Estimates for ideal, clean interfaces

Q: What does ML-estimated r2SCAN+rVV10 give for NiAl(110)/Mo2N(001) (remark: this method has passed no lab check, and failed one on pairs that react)?
A: The ideal work of separation is 3 J m⁻².

Task: estimate the ML-estimated r2SCAN+rVV10 result for CuMnAs(100) [P4/nmm] on VRh3(100) [Pm-3m].
Answer: ideal work of separation 3.8 J m⁻²

Q: What does ML-estimated r2SCAN+rVV10 give for Co(110) [Fm-3m] on FeB(001) [Pnma]?
A: The ideal work of separation is 4.2 J m⁻².

Q: What does ML-estimated r2SCAN+rVV10 give for Zn(0001)/CaCO3(10−14) (remark: this method failed a lab check: a work of adhesion's change between two substrates)?
A: The ideal work of separation is 0.4 J m⁻².